None of the values below was calculated or measured; each is a machine-learned estimate of what the named method would yield. Some random noise has been added.

Estimated HSE06 neutral complex binding energy for the first-neighbour pair formed by the Sn-on-Cu substitution and one Ni atom in an interstitial position in cuprite Cu2O: about 1.17 eV.
The estimated HSE06 prediction for the binding energy (energy released when two neutral defects form a neutral pair) of the Y-on-Sn substitution adjacent to the Sn monovacancy in rutile SnO2 is -0.55 eV.
For the relaxed separation energy per unit area of Pt(111) on IrO2(110) (rutile structure) with H impurities at 8.8e14 cm⁻² between them (remark: not checked against measurements), estimated r2SCAN yields 0.5 J/m2.
The estimated r2SCAN best-site segregation energy (interface minus semiconductor interior) for Pd at an interstitial site at the interface between PdIn and Ge(001) (remark: an idealized interface) is -1.89 eV.
